# Machine-learning estimates for possibly hypothetical materials (not first-principles results)

crystal & method & remark & result \\
\hline
KTaₓSb₁₋ₓO₃ (x = 0.75)/LaScO₃ heterostructure grown on LaGa₀.₂₅Sc₀.₇₅O₃(001) & an ML model of a dielectric-dependent hybrid + SOC & this method failed a lab check & hole barrier from the first layer into the second -0.28 eV \\
amorphous Ga₁₃As₉S₆₃Se₁₅ & an ML model of a learned potential & - & density 2.94 g/cm³ \\
selenium in palladium at 900 K & ML-r2SCAN meta-GGA & - & free energy of segregation to grain boundaries -0.68 eV \\
ZrSi₂ contact to InAlAs₂(110) & ML-r2SCAN meta-GGA & - & interface energy 0.56 J/m² \\